Output of a DFT surrogate for known or invented materials:

Crystal; Space group; Functional; Remark; Result
Al8B8Hf7N6Zr7; P4/nmm; ML-r2SCAN; -; cohesive energy 6.50 eV per atom
LiNaO3Ti; C2/c; ML-r²SCAN+rVV10; -; widest gap in the phonon density of states 4 cm-1
orthorhombic FeP2(010) contacted by tetragonal Ta4N5(001); -; ML-r²SCAN+rVV10 with HSE06 band edges; this method failed a lab check; EF − Ev at the interface 1.26 eV
Ba2Se4SnSr; P-1; ML-r²SCAN+rVV10; -; speed of sound (longitudinal) 3.67 km/s